crystal	space group	case	method	remark	result
CaTiLa2O6	R-3, no. 148	calcium vacancy defect, optimal growth conditions for forming the defect	ML-r2SCAN with HSE06 band edges	further charges may be stable	formation energy with Fermi level in mid gap 0.07 eV
ZrZnCs2Se4	Fddd, no. 70	zirconium vacancy defect, optimal growth conditions for forming the defect	ML-r2SCAN+rVV10 with HSE06 band edges	further charges may be stable	formation energy with Fermi level in mid gap 1.61 eV
CdTe	P63mc	Li on Cd's site, in the growth that favours it most	ML-r2SCAN+rVV10 with HSE06 band edges	further charges may be stable	formation energy with Fermi level in mid gap 0.16 eV
CeCsTeS	P-6m2, no. 187	fluorine replacing tellurium, optimal growth conditions for forming the defect	ML-r2SCAN with HSE06 band edges	further charges may be stable	formation energy with Fermi level in mid gap 0.61 eV
Ba2CaGa2O6	C2/m, no. 12	barium antisite on the calcium site, optimal growth conditions for forming the defect	ML-r2SCAN with HSE06 band edges	further charges may be stable	formation energy with Fermi level in mid gap 1.37 eV
bismuth sulphide	Pnma, no. 62	hydrogen interstitial defect	an ML model of the study of a defect (r2SCAN+rVV10, against HSE06's band edges)	further charges may be stable	defect's formation energy in mid-gap, under the growth that favours it 0.47 eV
Ca4Sb2Te	Pm-3n, no. 223	antimony vacancy defect, optimal growth conditions for forming the defect	ML-r2SCAN+rVV10 with HSE06 band edges	further charges may be stable	formation energy with Fermi level in mid gap 1.11 eV
SrO3	Aea2, no. 41	rubidium replacing strontium	an ML model of the study of a defect (r2SCAN, against HSE06's band edges, with one trapped carrier's self-interaction removed)	further charges may be stable	defect's formation energy in mid-gap, under the growth that favours it -0.40 eV
GaMg2LiTe4	P1, no. 1	hydrogen interstitial defect	an ML model of the study of a defect (r2SCAN+rVV10, against HSE06's band edges)	further charges may be stable	defect's formation energy in mid-gap, under the growth that favours it 1.80 eV
AgLaCaTe3	P21/m, no. 11	nitrogen replacing tellurium, optimal growth conditions for forming the defect	ML-r2SCAN+rVV10 with HSE06 band edges	further charges may be stable	formation energy with Fermi level in mid gap 2.74 eV
Ga6Sr5O14	P21/c, no. 14	europium replacing gallium	an ML model of the study of a defect (r2SCAN, against HSE06's band edges)	further charges may be stable	defect's formation energy in mid-gap, under the growth that favours it 1.13 eV
SnMn2S3	Imm2, no. 44	tin vacancy defect, optimal growth conditions for forming the defect	ML-r2SCAN+rVV10 with HSE06 band edges	further charges may be stable	formation energy with Fermi level in mid gap 0.81 eV
In2GeSe2	Pna21	Se on Ge's site, in the growth that favours it most	ML-r2SCAN+rVV10 with HSE06 band edges	further charges may be stable	formation energy with Fermi level in mid gap 0.97 eV
SnIn2ZnO6	R3, no. 146	chlorine replacing oxygen	an ML model of the study of a defect (r2SCAN, against HSE06's band edges)	further charges may be stable	defect's formation energy in mid-gap, under the growth that favours it 0.40 eV
Mg3BN3	P4/mmm	Mn on B's site	an ML model of the study of a defect (r2SCAN, against HSE06's band edges)	further charges may be stable	defect's formation energy in mid-gap, under the growth that favours it 1.42 eV
Cu2SiTe3	Cc, no. 9	oxygen replacing tellurium, optimal growth conditions for forming the defect	ML-r2SCAN+rVV10 with HSE06 band edges	further charges may be stable	formation energy with Fermi level in mid gap 2.33 eV